Machine-learning estimates for real and hypothetical materials:

Na2YPuS4 (0 0 1) surface (P2/m)
functional: ML-r2SCAN+rVV10
surface energy per unit area: 0.62 J/m2

Fe2AlO2(BO3) (Pbam)
functional: ML-r2SCAN+U and HSE06
low-frequency dielectric constant: 9.8

rhombohedral PrAlO3(11-20) on orthorhombic LaGaO3(001), lattice match 2
functional: ML-r2SCAN+rVV10 with HSE06 band edges
remark: 4f levels left out
valence band discontinuity ΔE_v (positive if higher in PrAlO3): 0.07 eV

a-AlLuO3/4H-SiC
functional: ML-r2SCAN with hybrid band edges
remark: a learned potential made the glass; this method failed a lab check
CBO (AlLuO3 relative to 4H-SiC): 0.67 eV